Surrogate-model predictions for materials that may not exist (not calculations).

ML-DFT (r2SCAN) run on VMo15 (110) [Cmmm, #65] finished: vacuum work function = 4.0 eV
ML-r2SCAN+rVV10 run on a-GeSeS (atomic ratio Ge:Se:S = 5:88:7) (remark: a learned potential made the glass) finished: energy of formation from the elements = 0.1 eV per atom
an ML model of the study of a defect (r2SCAN+rVV10, against HSE06's band edges) run on Cs3TlAs2 [Ibam], interstitial Al (remark: further charges may be stable) finished: ΔHf of the defect at EF = E_VBM + Eg/2 in its most favorable growth limit = 1.8 eV
ML-r2SCAN+U+rVV10 and PBEsol+U run on MgMnV2O6 [C2/c, #15] finished: total (electronic + ionic) dielectric constant = 13